Estimated by a model fitted to DFT

surrogate HSE06 predicts that the H_i defect with a single Ni interstitial as its nearest neighbour in cubic Y2O3 in Ia-3 has a charge-conserving binding energy for H_i(-1) + Ni_i(0) → H_i–Ni_i(-1) of 0.22 eV.
estimated HSE06 gives the Al_O-H_i complex in α-Al2O3 a pair binding energy for a Fermi level at the conduction band's bottom of 0.37 eV.
ML-predicted HSE06 gives a Na interstitial beside Lu at a Si site in diamond cubic Si in Fd-3m a binding energy for E_F pinned at the conduction band's bottom of 0.69 eV.
estimated HSE06 gives a nearest-neighbor pair of an extra, interstitial Be atom and a vacancy on the N site in wurtzite GaN an energy released by the reaction v_N(-1) + Be_i(+2) → v_N–Be_i(+1) of 2.68 eV.
ML-HSE06 predicts that P on Ga's site next to Si on As's site in cubic GaAs has a Fermi-level-dependent binding energy at the conduction band's bottom of 0.44 eV.
estimated HSE06 predicts that a F_i interstitial beside Se replacing an O atom in monoclinic ZrO2 in P21/c has a binding energy (positive if they attract) (Se_O(0) + F_i(-1) → Se_O–F_i(-1)) of 0.45 eV.
surrogate HSE06 gives a Fe_In substitution paired with hafnium on the indium site in cubic InP in F-43m a E_B (neutral) of 1 eV.
ML-predicted HSE06 predicts that Sc on Mo's site next to Sn on Mo's site in molybdenite (MoS2) in P63/mmc has a fixed-charge binding energy for Sc_Mo(-1) + Sn_Mo(-1) → Sc_Mo–Sn_Mo(-2) of -0.13 eV.